| formula | theory | remark | formation energy per atom (E_form) [eV atom⁻¹] |
|---|---|---|---|
| amorphous Y17.4Si14.2B8.9O42.8N16.7 | ML-r²SCAN+rVV10 | a learned potential made the glass | -2.75 |
| amorphous Si39Al37Fe24 oxide | ML-r²SCAN+rVV10 | a learned potential made the glass | -2.87 |
| amorphous germanium-arsenic-tellurium-sulfur (21 at.% Ge, 16 at.% As, 42 at.% Te and 21 at.% S) | ML-r²SCAN+rVV10 | a learned potential made the glass | -0.02 |
| amorphous Ti17.3Hf16O66.7 | ML-r²SCAN+rVV10 | a learned potential made the glass | -3.51 |
| amorphous Sn18.6In8.3Zn8.3Ga2.7O62 | ML-r²SCAN+rVV10 | a learned potential made the glass | -1.75 |
| amorphous SiC1.128 (mass density 2.270 g cm⁻³) | ML-r²SCAN+rVV10 | a learned potential made the glass | 0.38 |
| amorphous Si26.5B6.2Zr1.7O65.6 | ML-r²SCAN+rVV10 | a learned potential made the glass | -2.93 |
| amorphous La53Te35Al12 oxide | ML-r²SCAN+rVV10 | a learned potential made the glass | -2.72 |